Estimated by a model fitted to DFT

SrPd2(100) grown on LiCl(100)
functional: ML-predicted r²SCAN+rVV10
remark: this method failed a lab check: work of separation
work of separation (WoS): 0.52 J/m^2

R-3m B13C2(0001) on Fm-3m Pd(100)
functional: ML-predicted r²SCAN+rVV10
work of separation (WoS): 4.45 J/m^2

MgAu(100) grown on hexagonal Co(10-10)
functional: ML-predicted r²SCAN+rVV10
work of separation (WoS): 2.7 J/m^2

Nd2O3(0001) grown on cubic C(111)
functional: ML-predicted r²SCAN+rVV10
work of separation (WoS): 1.93 J/m^2

Pm-3m TmTl(111) on P42/mnm GeO2(101)
functional: ML-predicted r²SCAN+rVV10
remark: this method failed a lab check: work of separation
work of separation (WoS): 3.06 J/m^2

I-42m V3S(110) on P4/nmm BaZrN2(001)
functional: ML-predicted r²SCAN+rVV10
remark: this method failed a lab check: work of separation
work of separation (WoS): 1.54 J/m^2

Ag3Sn(001) grown on RbHoO2(0001)
functional: ML-predicted r²SCAN+rVV10
remark: this method failed a lab check: work of separation
work of separation (WoS): 0.4 J/m^2

ZrGe2(010) grown on Nb3Sn(100)
functional: ML-predicted r²SCAN+rVV10
work of separation (WoS): 3.83 J/m^2

Pnma Co2Si(001) on Pmn21 Te2SO7(110)
functional: ML-predicted r²SCAN+rVV10
remark: this method failed a lab check: work of separation
work of separation (WoS): 1.4 J/m^2

Ag(111) grown on WS2(0001)
functional: ML-predicted r²SCAN+rVV10
remark: this method failed a lab check: work of separation
work of separation (WoS): 0.66 J/m^2

Ru(10-10) grown on InAs(100)
functional: ML-predicted r²SCAN+rVV10
remark: this method failed a lab check: work of separation
work of separation (WoS): 3.08 J/m^2

AgGaS2(103) grown on CuRhO2(11-20)
functional: ML-predicted r²SCAN+rVV10
work of separation (WoS): 1.47 J/m^2

InS(100) grown on RbAu(110)
functional: ML-predicted r²SCAN+rVV10
work of separation (WoS): 0.61 J/m^2

Pd2Ge(10-10) grown on cubic TaN(100)
functional: ML-predicted r²SCAN+rVV10
work of separation (WoS): 2.4 J/m^2

F-43m BeTe(100) on Fm-3m NiO(100)
functional: ML-predicted r²SCAN+rVV10
work of separation (WoS): 1.38 J/m^2

Fd-3m Bi2Ir2O7(110) on Pnma LaInO3(100)
functional: ML-predicted r²SCAN+rVV10
remark: this method failed a lab check: work of separation
work of separation (WoS): 1.86 J/m^2